compound  symmetry  system  theory  remark  result
a-Te₀.₅₉Ge₀.₂₅Sb₀.₁₆  -  -  ML-r²SCAN+rVV10  a learned potential made the glass  Young's modulus of elasticity 23 GPa
La3Pd2Ag9  Immm  -  ML-r2SCAN meta-GGA  -  formation energy from the elements -0.3 eV atom⁻¹
CeS₂  Fd3̄m, #227  (100) slab, from the bulk band edges  ML-r2SCAN meta-GGA  -  ionization energy 6.0 eV
Mn₄O(PO₄)₂  P1̄, #2  -  ML-HSE06 hybrid DFT  -  electronic dielectric constant 3.1